According to ML-HSE06, BaLa2O4 in Fd-3m has a high-frequency dielectric constant of 3.52.
At the ML-r²SCAN level, LaYHfBN in P63/mmc shows an estimated electronic band gap of 0.00 eV.
According to ML-r²SCAN, MnIr5 in C2/m has an estimated electronic band gap of 0.00 eV.
At the ML-HSE06 level, melt-quenched amorphous Si0.77La0.23OxNy (N/(N+O) = 0.09) (remark: a learned potential made the glass) shows an estimated electronic gap counting tail states of 5.00 eV.
At the ML-r²SCAN level, orthorhombic Mo2Re3 in Cmcm shows a shear modulus of 153 GPa.
According to ML-r2SCAN with HSE06 band edges, ErBi on α-Ga2O3(11-20) (remark: this method failed a lab check; 4f levels left out) has an electron Schottky barrier of 0.31 eV.
At the ML-HSE06 level, an oxygen vacancy (VO) in rhombohedral ordered AgTa0.75Nb0.25O3 in R3 (remark: further charges may be stable) shows a (0/+1) level relative to the valence band maximum of 2.79 eV.
According to ML-r2SCAN on a learned potential's paths, O migration by the vacancy mechanism in Mg5V3O8 in Cmcm (charge: -2, path: the easiest) has a migration energy barrier of 2.26 eV.
According to ML-r²SCAN, an isolated Sr impurity in cubic Ir in Fm-3m has a heat of solution ΔH_sol from the pure element of 3.53 eV.
At the ML-HSE06 level, a (100)-oriented surface of orthorhombic CsNpB2O6 in Pmn2_1 (from the bulk band edges) shows an ionization potential (IP) of 6.39 eV.
At the ML-r²SCAN level, triclinic CaIn2Si2Se8 in P1 shows an electron effective mass of 0.60 m₀.
According to ML-r²SCAN, monoclinic ThZrW2C2O12 in C2/c has a static dielectric constant ε0 of 14.2.
According to ML-r2SCAN with HSE06 band edges, the interface between TiIr and Si(100), with segregated Er (remark: this method failed a lab check; 4f levels left out) has an electron Schottky barrier of 0.34 eV.
According to ML-r²SCAN, a (102)-oriented surface of tetragonal KTlGa6F16 in I-42d (from the bulk band edges) has an ionization potential (IP) of 7.35 eV.
At the ML-HSE06 level, melt-quenched amorphous As24Ge30S12Se34 (remark: a learned potential made the glass) shows an estimated Eg (without band tails) of 1.95 eV.
At the ML-r2SCAN+U level, triclinic SrMn3Nb2Ni4O13 in P-1 shows a valence-band hole effective mass of 8.5 m₀.